formula, space group, case, theory, remark, result
monoclinic Na2Cr2AsSe6, C2/m, -, ML-HSE06, -, predicted band gap 0.15 eV
tetragonal Ni15Ge4Sb3W, P4/nmm, "neutral vacant tungsten site (Vac_{W}), W-rich", ML-r²SCAN, -, formation energy 0.03 eV
tetragonal LaTaO4 (lanthanum tantalate), I4_1/a, -, ML-r²SCAN, -, static dielectric constant 17.4
a-As19Se42Te39, -, -, ML-HSE06, a learned potential made the glass, predicted gap without tail states 1.57 eV